Estimates, from a fitted model

Columns: ML-estimated energy gap [electron volts]; ML-estimated enthalpy of formation [eV/at.]
ZnGa2TeSe3 is 2.24 -0.72
H9Na2Re is 5.43 -0.18
Al3C3Tm is 1.24 -0.51
Cu0.78In0.04Ga0.96Se2 is 1.57 -0.60
Cd0.39Ca0.61O is 3.85 -2.52
monoclinic Al6.9In0.1H5O (P21/c) is 1.63 -0.34
Bi2CoErIn3S10 is 1.18 -0.79
Ba2Cu2S5Zr is 1.43 -1.66
KO6S2Sc is 5.55 -2.22
KSr0.1Sn0.9AuS3 is 2.32 -0.73
AuI3Tl is 1.09 -0.34
Bi0.95Sb0.05BrO is 2.64 -1.18
ordered ZnTe0.5Se0.5 is 2.23 -0.72
Li3Nb2CuSe12 is 1.12 -0.73
I3Sc is 2.76 -1.40
Ba0.47Sr0.53Si2 is 1.14 -0.45
Ge3O6S6Yb4 is 2.69 -2.19
tetragonal PbTi0.66Sn0.34O3 (P4mm) is 3.48 -2.21
Ga2SeSi is 1.70 -0.36
Bi3H3K4Mo6O26 is 3.12 -1.85
Mn0.7Zn0.3SiN2 is 3.71 -1.02
Br9Li3Sb2 is 2.73 -1.12
HPr3S8Si2 is 2.84 -1.61
Lu13O24Sm3 is 5.48 -3.88
EuBr2 is 3.53 -2.38
Cs2Li0.9H0.1IrC6N6 is 6.23 -0.25
Na3PS3.8Se0.2 is 3.33 -1.07
Br10O7Si6 is 6.14 -1.95
Mg4InAgSe6 is 2.28 -1.10
CoNd4OS6 is 1.58 -2.25
Cr3Ge2O8Sm is 1.92 -2.36
Al0.1Cd0.9Sb0.09Te0.91 is 1.38 -0.48